magnesium(0001)/lithium chloride (001) by ML-r2SCAN+rVV10 with HSE06 band edges => n-type SBH 3.62 eV
ruthenium aluminide (110)/strontium orthotitanate (001) by ML-r2SCAN+rVV10 with HSE06 band edges => n-type SBH 0.45 eV
KSbSe3 [Pnma], (001) face, from the bulk band edges by ML-HSE06 => ionization energy 5.46 eV
La4As3Se [Cmmm] by ML-r2SCAN => E_f -2.00 eV per atom
β-Al0.75Ga1.25O3/β-Al1.5In0.5O3 on β-AlGaO3(010) by an ML model of a dielectric-dependent hybrid + spin-orbit coupling (remark: this method failed a lab check) => valence band offset of the first layer with respect to the second layer 0.24 eV
non-crystalline 34.1Al2O3-29.6GeO2-14.1In2O3-22.2MgO (mol%) by ML-r2SCAN+rVV10 (remark: a learned potential made the glass) => Young's modulus 119 GPa
CuMgCdAlS4 [P21/c] by ML-r2SCAN => estimated band gap 1.85 eV
La0.5Bi0.5Al0.75Sc0.25O3/Ba0.5Sr0.5TiO3 on KNb0.25Sb0.75O3(001) by an ML model of a dielectric-dependent hybrid + spin-orbit coupling (remark: this method failed a lab check) => conduction band offset of the second layer with respect to the first layer -1.11 eV
LaPd2In [Fm-3m], In–La antisite pair, charge: 0 by ML-r2SCAN => site-exchange energy for two neighboring atoms 0.95 eV
Ag4Au4In [C2/m] by ML-r2SCAN => E_f -0.08 eV per atom
BiInO3 [Pcca], (010) face by ML-r2SCAN+rVV10 => ionization energy 4.99 eV
MgSnSb2 [I-42d], (110) surface by ML-r2SCAN+rVV10 => ionization energy 5.06 eV
BeCO3 [R-3c], H_i by an ML model of the study of a defect (r2SCAN, against HSE06's band edges) (remark: further charges may be stable) => defect formation energy E_f (E_F at midgap, most favorable chemical potentials) 2.23 eV
PdP2 [Fm-3m], P and Pd on each other's sites, charge: 0 by ML-r2SCAN => site-exchange energy for two neighboring atoms 2.36 eV
BaRu2O2 [I41/amd], Ru_i diffusion, ion charge: 1, path: the easiest by ML-r2SCAN on a learned potential's paths => E_mig 0.78 eV
Hf3Ta2N6 [P-3m1] by ML-r2SCAN => shear modulus G 137 GPa
Y3Zr3SiAu7 [Fmm2] by ML-r2SCAN => estimated band gap 0.00 eV
CuZnSi2O6 [C2/c] by ML-r2SCAN+U (remark: without LO-TO splitting) => highest phonon wavenumber at q = 0 (without LO–TO splitting) 1069 cm⁻¹
tetragonal cobalt distannide (100)/cubic calcium oxide (100) stack by ML-r2SCAN+rVV10 with HSE06 band edges (remark: this method failed a lab check) => n-type SBH 2.60 eV
non-crystalline Co37Te50N13 by ML-r2SCAN (remark: a learned potential made the glass) => ΔE_form 0.05 eV per atom
Na2Be3HfSe6 [C2/m] by ML-r2SCAN+rVV10 => estimated band gap 1.57 eV
junction between strontium hafnate and calcium titanate, (001) orientation, at the in-plane lattice constant of Ba0.5Pb0.5SnO3 by an ML model of a dielectric-dependent hybrid + spin-orbit coupling (remark: this method failed a lab check) => valence band offset of the first layer with respect to the second layer -0.72 eV
AlGaSb2(110)–dimolybdenum nitride interface by ML-r2SCAN with HSE06 band edges (remark: this method failed a lab check) => n-type SBH 0.38 eV
tetragonal copper dialuminide (101)/tetragonal Ca3BN3(110) by ML-r2SCAN+rVV10 (remark: this method failed a lab check) => work of separation 1.35 J/m²
ZnMnF6 [R-3m], (11-20) surface, from the bulk band edges by ML-HSE06 => ionization energy 11.44 eV
Ca2SiO4 [I4/mmm], interstitial Cu by an ML model of the study of a defect (r2SCAN, against HSE06's band edges) (remark: further charges may be stable) => defect formation energy E_f (E_F at midgap, most favorable chemical potentials) 5.25 eV
non-crystalline Sr0.58Si0.42O0.71N0.473 by an ML model of a learned potential => density 3.92 g/cm^3
In3GaAl4 [I-42m] by ML-r2SCAN+rVV10 => E_f 0.12 eV per atom
HoZn2VO6 [P-1], (100) face, from the bulk band edges by ML-r2SCAN (remark: 4f levels left out) => ionization energy 6.90 eV
Mg7Fe2O9 [Fm-3m] by ML-r2SCAN+U => hole mass 17.2 m_0
Ag3TaS4 [Pmn21], (011) surface, from the bulk band edges by ML-r2SCAN => ionization energy 5.87 eV
SrPoO3 [Pnma], (100) face, from the bulk band edges by ML-HSE06 => ionization energy 5.81 eV